At the ML-r2SCAN meta-GGA level, Ca solute in hcp Co at 400 K shows a ΔG_seg (bulk → GB) of -1.40 eV.
According to ML-r2SCAN meta-GGA, V solute in W at 600 K has a ΔG_seg (bulk → GB) of -0.18 eV.
At the ML-r2SCAN meta-GGA level, N solute in Al at 550 K shows a ΔG_seg (bulk → GB) of -0.36 eV.
According to ML-r2SCAN meta-GGA, Sc solute in Ru at 800 K has a ΔG_seg (bulk → GB) of -0.54 eV.
According to ML-r2SCAN meta-GGA, O solute in Ti at 500 K has a ΔG_seg (bulk → GB) of -0.10 eV.
According to ML-r2SCAN meta-GGA, N solute in Pt at 500 K has a ΔG_seg (bulk → GB) of -0.40 eV.
At the ML-r2SCAN meta-GGA level, Fe solute in Cu at 500 K shows a ΔG_seg (bulk → GB) of -0.15 eV.
At the ML-r2SCAN meta-GGA level, Cl in Au at 900 K shows a ΔG_seg (bulk → GB) of -0.50 eV.
According to ML-r2SCAN meta-GGA, Pb in Ti at 750 K has a ΔG_seg (bulk → GB) of -0.34 eV.
At the ML-r2SCAN meta-GGA level, Pd solute in Ru at 600 K shows a ΔG_seg (bulk → GB) of -0.38 eV.
According to ML-r2SCAN meta-GGA, Sn solute in Cu at 450 K has a ΔG_seg (bulk → GB) of -0.63 eV.
At the ML-r2SCAN meta-GGA level, In solute in Mo at 400 K shows a ΔG_seg (bulk → GB) of -0.95 eV.